Estimates, from a fitted model

For each compound: ML-estimated band gap energy [electron-volts]; ML-estimated electronic dielectric constant
W0.74Ta0.26O2 is 0.84 6.8
ZnGa2Se3.53Te0.47 is 2.30 6.7
CdTeBr is 2.17 6.4
Mg3AsP is 1.39 8
Se0.73Te0.27 is 1.34 12
Ca2MnTiO6 (C2/m) is 1.94 6.1
Mg2AgAl0.95Ga0.05S4 is 3.51 4.3
Ge0.54Sn0.46O2 is 4.01 3.9
Cs5Hg2I4Br5 is 3.21 3.2
O2Te0.97W0.03 is 3.47 5.2
ScGaO3 is 4.93 3.9
K3Bi1.6Sb0.4Br9 is 2.44 4.1
Ba3Hf2Cd3Ge3S16 is 2.73 5.4
CdNi2(PO4)2 is 4.50 3.1
BaS3Sb is 2.16 6.2
CaAg2GeSe4 (I222, #23) is 1.42 7.5
K2IrO3 is 0.36 6.2
La4PBrO8 is 5.19 3.7
Ba0.75Ca0.25BiSe3 is 0.76 12
ScTeBr is 1.54 6.4
Sr2V2Se3S15 is 1.43 5.8
SrNa2GeSe4 is 2.72 4.9
VNiBi2O6 is 1.88 5.9
Ca2MgO3 is 6.83 3.3
Li0.04Zn0.9Ge1.1Ga0.96N3 is 3.12 5.0
Ca10Ge16(Al2O17)3 is 5.46 3.1
Cs7Al3Ag3HgBr21 is 2.86 3.3
GeS1.71Se0.29 is 2.96 5.1
Mg2BiN2Cl is 2.10 5.4
K0.2Ag0.8Cl is 3.30 3.5
Tb8Nb7S22 is 0.89 11
GdAlP2O8 is 7.20 2.9